Estimates, from a fitted model

Table. ML-estimated band gap [electronvolts].
La₂Mn₂S₂O₃ is 1.74
rhombohedral ZrTa₃O₆ [R-3] is 1.16
Tm₀.₁₅Y₀.₈₅PO₄ is 8.30
Cr₀.₆₇S₁.₉₆Se₀.₀₄ is 1.08
Ga1.92Al0.08FeSe4 is 1.74
Ba₃Bi(AsO₄)₃ is 3.57
Li₀.₉₅Mn₀.₀₂₅Ta₀.₃Nb₀.₇O₃ is 3.32
La₂Bi₈Te₂MoO₂₄ is 2.86
LaSbS₂Te is 0.96
Tb₀.₂₇Ag₀.₆₅Bi₀.₁₈I₂ is 2.00
Cu3NbS3.86Se0.14 is 2.55
CeNCl is 2.76
Cd0.98Pb0.02O is 2.54
NaVRb₂Cl₆ is 2.60
BaAl₂SnSe₆ is 2.28
Mn1.96Ni0.04GeS4 is 2.21
Dy₄Te₃O₄ is 1.30
CsSr₀.₀₄Ca₁.₉₆Nb₃O₁₀ is 3.52
Ca₂F₈Li₂O₃Zr₂ is 6.88
Ir₀.₆₄₃₂Ga₀.₀₂₆₈S₂ is 1.59
RbGd₀.₄Sm₀.₆Se₂ is 2.86
Ca₂MnGe₂S₆O is 3.10
RbTa₃Ti₂O₁₂ is 3.34
Al₀.₈₅Co₀.₁₅N is 3.58